A fitted model's guesses:

When Rh_Ge in GeS₂ (germanium disulphide) in I4₁/acd (in the growth limit that most favours this defect) is calculated with ML-r2SCAN+rVV10 with HSE06 band edges (remark: further charges may be stable), the midgap formation energy is 2.14 eV.
We ran ML-r2SCAN with HSE06's shift on Te₀.₅₄As₀.₃₇Si₀.₀₉ glass (remark: a learned potential made the glass; this method failed a lab check) and found that its estimated optical gap E_opt from Tauc extrapolation is 0.80 eV.
We ran ML-r²SCAN on the ZrBi/Ga₂AsSb(110) interface and found that its specific interface energy γi is 0.18 J m⁻².
When Sr₂MnTaO₆ in P2₁/c is calculated with ML-r2SCAN+U, the effective mass of electrons is 0.76 mₑ.
When Pt(111) on LiCl(001) (rock salt structure) is calculated with ML-r2SCAN+rVV10 with HSE06 band edges, the φBn is 4.85 eV.
When Tb2ScZn6Sn8Si in Cmmm is calculated with ML-r²SCAN, the ρ(300 K) is 29.5 uOhm cm.
When the Cr(110)–1L ZrNCl interface is calculated with ML-r2SCAN+rVV10, the rigid work of separation is 0.88 J m⁻².
When ScRh on H-terminated diamond(110) is calculated with ML-r²SCAN, the specific interface energy γi is 0.84 J m⁻².